Surrogate-model predictions (not calculations)

crystal & symmetry & case & functional & remark & result \\
\hline
amorphous Ge19Si29Sb9Te35Se8 (at.%) & - & - & ML-HSE & a learned potential made the glass & estimated gap without tail states 1.52 eV \\
orthorhombic Mg3K2H8 & Cmmm & - & ML-r²SCAN & - & hole mass 1.28 m_e \\
SrF2(111)/Ta(110) interface & - & - & ML-r2SCAN+rVV10 & this method failed a lab check & work of separation 0.61 J/m² \\
Li2F & P-3m1 & - & ML-r²SCAN & - & plasma energy in r2SCAN 4.76 eV \\
monolayer PtS2 on Al(110) & - & - & ML-r2SCAN+rVV10 with HSE06 band edges & this method failed a lab check & electron barrier 0.97 eV \\
Nb2B3(010) with a MgBr2(0001) overlayer & - & - & ML-r2SCAN+rVV10 & this method failed a lab check & work of separation 0.61 J/m² \\
TiNi5Te2 & I4/mmm & (001) surface & ML-RPBE & - & adsorption energy of H by RPBE 0.21 eV \\
monoclinic Y2SrTe2S2 & P2/m & - & ML-r²SCAN & - & shear modulus 25.6 GPa \\
tetragonal LiRbS (001) & P4/nmm & - & ML-r²SCAN & - & ionization potential 2.41 eV \\
tetragonal InMg4Ba2Ge3 & P-4m2 & - & ML-r²SCAN & - & estimated band gap 0.00 eV \\
amorphous Ti76Co14B10 (at.%) & - & - & ML-r²SCAN & a learned potential made the glass; the modulus is about 15% above a fully relaxed glass's & Young's modulus 106 GPa \\
tetragonal TcMo3Ga24GeSb & P4mm & - & ML-r²SCAN & - & bulk modulus 99 GPa \\
amorphous Zr85Bi7B8 (at.%) & - & - & ML-r²SCAN & a learned potential made the glass; the modulus is about 15% above a fully relaxed glass's & Young's modulus 71 GPa \\
C4EuN2 & I41/amd & - & ML-HSE & - & estimated band gap 1.42 eV \\
orthorhombic ZnHgAsCl & Pna2_1 & - & ML-r2SCAN+D4 & - & energy of formation -0.53 eV per atom \\
monoclinic Ni2K2TeO6 & C2/m & - & ML-HSE06, on the structure from r2SCAN+U+rVV10 & - & electronic permittivity 3.25 \\